Estimated by a model fitted to DFT

We ran ML-HSE on Be_Mo-Re_Mo in molybdenite (MoS2) (P63/mmc, No. 194) and found that its binding energy (positive if they attract) (between neutral defects) is 1.29 eV.

We ran ML-estimated HSE on Mg on Ce's site next to interstitial Cr in ceria (CeO2) (Fm-3m) and found that its binding energy (positive if they attract) (Mg_Ce(-2) + Cr_i(+3) → Mg_Ce–Cr_i(+1)) is 2.03 eV.

We ran surrogate HSE on B_Al-Vac_Al in alpha-Al2O3 (R-3c, No. 167) and found that its binding energy (positive if they attract) (B_Al(0) + v_Al(-2) → B_Al–v_Al(-2)) is 0.95 eV.

We ran ML-predicted HSE on As on Si's site next to interstitial Cr in β-Si3N4 (P63/m) (remark: shallow levels aren't counted) and found that its transition level above valence band (0/-1) is 3.91 eV.

When Fe_i-Li_i in cubic ZnTe (F-43m, No. 216) is calculated with surrogate HSE, the binding energy (positive if they attract) (Fermi level at the conduction band's bottom) is 0.16 eV.

We ran ML-predicted HSE on C_Cu-Cl_i in cuprite Cu2O (remark: shallow levels aren't counted) and found that its transition level above valence band (+2/+1) is 0.08 eV.

When C_i-K_i in anatase (TiO2) is calculated with ML-estimated HSE, the binding energy (positive if they attract) (C_i(+1) + K_i(+1) → C_i–K_i(+2)) is 0.05 eV.

We ran ML-predicted HSE on Na on Ga's site next to a vacancy of As in zinc-blende GaAs (F-43m) and found that its binding energy (positive if they attract) (Na_Ga(0) + v_As(+1) → Na_Ga–v_As(+1)) is 2.19 eV.

We ran estimated r²SCAN on Cu migration by the interstitial mechanism in HfO2 (Pca21) (polar orthorhombic, charge -1) and found that its migration barrier is 1.12 eV.

We ran estimated HSE on Vac_Ga-Vac_Ga in monoclinic InGaZnO4 (P2/m, No. 10) (ordered alloy) (remark: shallow levels aren't counted) and found that its transition level below conduction band (0/-1) is 1.32 eV.

We ran ML-estimated HSE on Li on Si's site next to interstitial N in alpha-quartz SiO2 (P3221) and found that its binding energy (positive if they attract) (Fermi level at the conduction band's bottom) is -1.68 eV.

When Mg_Sn-Te_O in rutile SnO2 (P42/mnm, No. 136) is calculated with estimated HSE (remark: shallow levels aren't counted), the transition level above valence band (-1/-2) is 2.36 eV.

We ran ML-estimated HSE on Ti on In's site next to Ti on In's site in bixbyite In2O3 (Ia-3) and found that its binding energy (positive if they attract) (Fermi level at the conduction band's bottom) is -0.25 eV.

We ran surrogate HSE on Ga_C-Mg_Si in 4H-SiC and found that its binding energy (positive if they attract) (Ga_C(0) + Mg_Si(0) → Ga_C–Mg_Si(0)) is 2.14 eV.

When Cd_La-Cr_i in A-type La2O3 is calculated with ML-predicted HSE, the binding energy (positive if they attract) (Cd_La(-1) + Cr_i(+4) → Cd_La–Cr_i(+3)) is 1.65 eV.

When Cd_Al-Mn_Al in rhombohedral perovskite LaAlO3 is calculated with ML-predicted HSE (remark: shallow levels aren't counted), the transition level above valence band (0/-1) is 1.95 eV.

When diffusion of the Ba_C-Vac_C complex in diamond-cubic C (q=+2) is calculated with estimated r²SCAN, the migration barrier is 9.07 eV.

When Fe_Ga-Cl_i in wurtzite GaN is calculated with estimated HSE, the binding energy (positive if they attract) (between neutral defects) is 1.02 eV.

We ran ML-HSE on In_Ca-Vac_Ca in fluorite CaF2 (remark: shallow levels aren't counted) and found that its transition level above valence band (+1/0) is 1.35 eV.

When F_O-Zr_Mg in cubic MgO (Fm-3m, No. 225) is calculated with surrogate HSE, the binding energy (positive if they attract) (Fermi level at the conduction band's bottom) is 0.73 eV.

We ran ML-HSE on Ag_Sn-C_O in romarchite (SnO) (remark: shallow levels aren't counted) and found that its transition level above valence band (+5/+3) is 0.14 eV.

We ran ML-predicted HSE on As_N-Ta_Al in wurtzite AlN and found that its binding energy (positive if they attract) (between neutral defects) is 0.77 eV.

We ran estimated HSE on interstitial Li next to interstitial N in β-Ga2O3 (C2/m) (remark: shallow levels aren't counted) and found that its transition level above valence band (+2/+1) is 1.99 eV.

We ran surrogate HSE on Cl_i-Li_i in zinc-blende ZnS (F-43m, No. 216) (remark: shallow levels aren't counted) and found that its transition level above valence band (+2/0) is 0.63 eV.